Surrogate-model predictions

ML-predicted HSE06 predicts that one Sc atom in place of a host Zr atom with one Be atom in place of a host Zr atom as its nearest neighbour in monoclinic ZrO2 (remark: shallow levels aren't counted) has a thermodynamic +1/0 level above the valence band of 0.72 eV. ML-estimated HSE06 gives Ge replacing a Si atom next to an extra, interstitial Be atom in 4H-SiC (remark: shallow levels aren't counted) a ε(+2/0) − E_V of 2.04 eV. ML-predicted HSE06 gives substitutional Ge on the Al site adjacent to a single Li atom replacing Al in alpha-Al2O3 (remark: shallow levels aren't counted) an energy of the -1/-3 transition above the valence band top of 6.52 eV. estimated HSE06 predicts that an interstitial Cu atom adjacent to one Cd atom in place of a host Hf atom in HfO2 [Pca21] (remark: shallow levels aren't counted) has a transition level above valence band (-1/-3) of 5.26 eV.